Crystal; Symmetry; Case; Theory; Result
Ra2Cu2SrF12; P-1; -; ML-r2SCAN+U; energy difference from the first conduction band to the next with the same spin 0.0 eV
HgGa₂Te₃S; P1; -; ML-r2SCAN with spin–orbit coupling; r2SCAN-calculated gap including spin-orbit effects 1.1 eV
HfZr₈Sc₇Ir₈Rh₈; Pm; -; ML-r²SCAN; interband contribution to ε2 at 1.25 eV 30
ordered K₀.₂₅Na₀.₇₅I; Cm; -; ML-r2SCAN with spin–orbit coupling; conduction-band spin-splitting coefficient α 0.092 eV Å
TiOsSi; P6̄2m; -; ML-r²SCAN; cohesive energy of the solid 6.7 eV atom⁻¹
Sr₂Sb₂O₇; P1̄; -; ML-r²SCAN; cohesive energy of the solid 4.8 eV atom⁻¹
Sc18Al4Zn6Mo5; Pmmn; -; ML-r²SCAN; magnitude of the spin polarization at the Fermi level 2 %
Sr₃(FeO₃)As; P6₃/mmc; at 300 K; ML-r²SCAN; heat-capacity-weighted anharmonic phonon linewidth as a percentage of frequency 2.0
Cs₃Ba₂Br₇; I4/mmm; -; ML-r2SCAN+rVV10; electron density-of-states effective mass 0.4 mₑ
Mg₂CaO₄; Pbcm; -; ML-r2SCAN shifted to the HSE06 gap; refractive index at 589 nm for light polarized along c 1.8
K₂ZrAs₂S₆; P3̄; -; ML-r2SCAN+rVV10 shifted to the HSE06 gap; long-wavelength refractive-index anisotropy 0.4
Zr₂AlGeTe₉; P2₁/m; at 300 K; ML-r2SCAN+rVV10; κ_lat (grain size 100 nm) 1.1 W/(m K)
TiW₂Ru₅B₂; P4/mbm; -; ML-r²SCAN; 11 component of the elastic stiffness tensor in Voigt notation 536 GPa
SnMnF₄; I4₁/amd; -; ML-r2SCAN+U shifted to the HSE06 gap; refractive index at 589 nm for light polarized along c 1.8
ordered Mg₀.₅Cd₀.₅S; P4̄m2; -; ML-r²SCAN; ionic part of the relative permittivity 3.0
Y₉Zn₁₃Si₈Os₂; I4̄2m; -; ML-r²SCAN; spectral reflectance R(λ) at 550 nm 51 %
MnNiIrAl; I4̄m2; -; ML-r²SCAN; rms band velocity at the Fermi level 5.4 ×10⁵ m/s
Ag₂F(101̄0)/Ba₄Ta₂O₉(101̄0) interface; -; -; ML-r2SCAN+rVV10; interfacial dipole 2.0 eV
ordered YP₀.₇₅As₀.₂₅; Cmmm; -; ML-r2SCAN+rVV10; 33 component of the elastic stiffness tensor in Voigt notation 167 GPa
Y₂CN; Cmcm; -; ML-r²SCAN; universal anisotropy index (5G_V/GR + KV/KR − 6) 0.11
Ti4Mn3Cr9Fe16; Cm; -; ML-r²SCAN; energy of formation including the spin-orbit interaction 0.0 eV atom⁻¹
Ta5Fe4Ge4; I4/m; -; ML-r²SCAN; D(EF) 0.45 per eV per atom
HSe₂IO₈; P2₁/c; -; ML-r2SCAN with spin–orbit coupling; conduction-band spin splitting 0 meV
Ta₂HfO₆; P4₂/mnm; -; ML-r²SCAN; 66 component of the elastic stiffness tensor in Voigt notation 212 GPa